Machine-learning estimates, not calculations

ML-predicted r2SCAN meta-GGA gives Be migration by the interstitial mechanism in ZnTe [F-43m] (zinc-blende, charge 0) a migration barrier of 0.67 eV. ML-estimated HSE06 hybrid DFT predicts that Ta interstitial migration in lanthanum oxide [P-3m1, #164] (hexagonal, q = +5) has a migration barrier of 1.76 eV. estimated r2SCAN meta-GGA predicts that vanadium migration by the interstitial mechanism in CdTe [F-43m] (zinc-blende, charge +3) has a migration barrier of 1.07 eV. ML-r2SCAN meta-GGA gives Mo interstitial migration in silicon carbide [P63mc, #186] (4H, q = +2) a migration barrier of 2.76 eV. ML-r2SCAN meta-GGA gives Ba interstitial migration in gallium antimonide [F-43m, #216] (zinc-blende, q = +2) a migration barrier of 1.37 eV. ML-estimated HSE06 hybrid DFT predicts that Ge interstitial migration in yttrium oxide [Ia-3, #206] (bixbyite, q = -2) has a migration barrier of 1.41 eV. ML-r2SCAN meta-GGA gives Pd migration by the interstitial mechanism in ZnS [F-43m] (zinc-blende, charge +2) a migration barrier of 0.84 eV. ML-HSE06 hybrid DFT predicts that In interstitial migration in zinc oxide [P63mc, #186] (wurtzite, q = +1) has a migration barrier of 0.76 eV. ML-predicted r2SCAN meta-GGA gives P migration by the vacancy mechanism in TiC [Fm-3m] (rock-salt, on C's site, paired with a vacancy of C) a migration barrier of 4.47 eV. surrogate r2SCAN meta-GGA gives the N–vacancy pair moving on the As sublattice in aluminum arsenide [F-43m, #216] (zinc-blende, q = -1) a migration barrier of 2.51 eV. estimated r2SCAN meta-GGA predicts that Cr interstitial migration in hafnium oxide [Pca21, #29] (polar orthorhombic, q = +6) has a migration barrier of 2.23 eV. ML-estimated r2SCAN meta-GGA gives Fe migration by the vacancy mechanism in GaN [P63mc] (wurtzite, on Ga's site, paired with a vacancy of Ga, charge +2) a migration barrier of 2.64 eV. ML-predicted r2SCAN meta-GGA predicts that the Se–vacancy pair moving on the P sublattice in gallium phosphide [F-43m, #216] (zinc-blende, q = -2) has a migration barrier of 3.06 eV. surrogate r2SCAN meta-GGA gives Ta migration by the interstitial mechanism in Sc2O3 [Ia-3] (bixbyite, charge +2) a migration barrier of 2.33 eV. ML-estimated r2SCAN meta-GGA predicts that Pt migration by the interstitial mechanism in SnO [P4/nmm] (tetragonal, charge +2) has a migration barrier of 1.08 eV. surrogate r2SCAN meta-GGA predicts that Fe interstitial migration in tungsten diselenide [P63/mmc, #194] (bulk 2H, q = +1) has a migration barrier of 0.88 eV. ML-estimated r2SCAN meta-GGA predicts that Mo interstitial migration in indium phosphide [F-43m, #216] (zinc-blende, q = +4) has a migration barrier of 1.82 eV. surrogate r2SCAN meta-GGA predicts that S interstitial migration in lithium tantalate [R3c, #161] (rhombohedral, q = -2) has a migration barrier of 1.21 eV. ML-estimated r2SCAN meta-GGA gives In interstitial migration in tungsten disulfide [P63/mmc, #194] (bulk 2H, q = +3) a migration barrier of 1.35 eV. ML-r2SCAN meta-GGA gives W interstitial migration in yttrium fluoride [Pnma, #62] (orthorhombic, q = +6) a migration barrier of 2.71 eV. estimated r2SCAN meta-GGA gives La interstitial migration in boron nitride [F-43m, #216] (zinc-blende, q = +3) a migration barrier of 3.19 eV. estimated HSE06 hybrid DFT gives Cr interstitial migration in cuprous oxide [Pn-3m, #224] (cuprite, q = +3) a migration barrier of 0.89 eV. ML-r2SCAN meta-GGA gives Ar migration by the interstitial mechanism in HfZrO4 [Pc] (ordered ferroelectric, charge 0) a migration barrier of 1.57 eV. ML-estimated r2SCAN meta-GGA predicts that the La–vacancy pair moving on the Ga sublattice in gallium oxide [C2/m, #12] (β-phase, q = -3) has a migration barrier of 2.36 eV. estimated r2SCAN meta-GGA gives the P–vacancy pair moving on the N sublattice in silicon nitride [P63/m, #176] (β-phase, q = -1) a migration barrier of 4.8 eV. ML-r2SCAN meta-GGA gives In migration by the interstitial mechanism in BeO [P63mc] (wurtzite, charge +3) a migration barrier of 1.97 eV. surrogate HSE06 hybrid DFT predicts that Zn interstitial migration in zirconia [P42/nmc, #137] (tetragonal, q = +2) has a migration barrier of 1.75 eV. ML-HSE06 hybrid DFT predicts that Cr migration by the interstitial mechanism in Al2O3 [C2/m] (θ-phase, charge +1) has a migration barrier of 0.41 eV. ML-estimated HSE06 hybrid DFT gives C migration by the interstitial mechanism in SnO2 [P42/mnm] (rutile, charge 0) a migration barrier of 1.57 eV. surrogate r2SCAN meta-GGA gives As interstitial migration in calcium fluoride [Fm-3m, #225] (fluorite-type, q = +1) a migration barrier of 1.18 eV. surrogate HSE06 hybrid DFT predicts that P interstitial migration in strontium titanate [I4/mcm, #140] (tetragonal, q = +3) has a migration barrier of 1.74 eV. estimated r2SCAN meta-GGA predicts that the La–vacancy pair moving on the Mg sublattice in magnesium oxide [Fm-3m, #225] (rock-salt, q = -1) has a migration barrier of 2.93 eV.